| Compound | Space group | Method | Remark | Degree of transport spin polarisation [%] |
|---|---|---|---|---|
| Ag2 Co1 Mg5 | Pbam | ML-r²SCAN | - | 39 |
| La3GaFe8 | R3m | ML-r²SCAN | - | 37 |
| Na3 Ru1 S6 | R-3 | ML-r²SCAN | - | -65 |
| Th2Ni12Pt5Au | P3 | ML-r²SCAN | - | 40 |
| Ag2 Cs16 Ni3 Pt3 Rh3 Ru3 | I-4 | ML-r²SCAN | - | -13 |
| Y12NiAg3Ir2 | R-3 | ML-r²SCAN | - | -2 |
| Cr4 Ni5 Pd2 | Pma2 | ML-r²SCAN | - | 4 |
| Mn3MoSe6 | P6322 | ML-r²SCAN | - | 100 |
| Ba1 Cr1 Sb1 | P4/nmm | ML-r²SCAN+rVV10 | - | 18 |
| Cu4 Mn1 Y1 | Cmm2 | ML-r²SCAN | - | 19 |
| Pd7Ru3Pt16Rh4 | Amm2 | ML-r²SCAN | - | 3 |
| ClFe6P6 | P6/mmm | ML-r²SCAN | - | 15 |
| Au1 Ce1 Ge1 | Pnma | ML-r²SCAN | - | -14 |
| Pr2Ni3P4 | P-4m2 | ML-r²SCAN | 4f moments left out | 15 |
| Hf1 Re4 Y1 | P6/mmm | ML-r²SCAN | - | 1 |
| Co1 Ga4 Ir3 | I4/mmm | ML-r²SCAN | - | 18 |